Within ML-r²SCAN, Li11ThAs5 (Cm) is found to have an optical dielectric constant of 8.1.

Within ML-r²SCAN, YbSc(BO3)2 (#148) is found to have a r2SCAN electronic dielectric constant of 3.68.

Within ML-HSE06, RbGa(NH2)4 (#85) is found to have an optical dielectric constant of 2.66.

Within ML-r2SCAN and HSE06, CaIrMoO6 (P312) is found to have an optical dielectric constant of 5.97.

Within ML-r2SCAN and r2SCAN+rVV10, CsKTiSe3 (#12) is found to have an optical dielectric constant of 4.40.

Within ML-r²SCAN, Ag5(PO4)S (#129) is found to have an optical dielectric constant of 5.77.

Ca16Hf15TeO48 (#1) was studied in ML-HSE06, where its optical dielectric constant equals 3.93.

Within ML-r²SCAN, K2CaPbO4 (#121) is found to have an optical dielectric constant of 3.33.

Ba12Tl5Cu3Sn3P4S27 (#122) was studied in ML-r²SCAN, where its r2SCAN electronic dielectric constant equals 5.87.

Within ML-HSE06, GdN3O9·3H2O (#174) is found to have an optical dielectric constant of 2.48.

Within ML-r²SCAN, Al10Sn3Te4O26 (#63) is found to have a r2SCAN electronic dielectric constant of 3.86.

Zn5OS4 (#82) was studied in ML-r²SCAN, where its optical dielectric constant equals 5.38.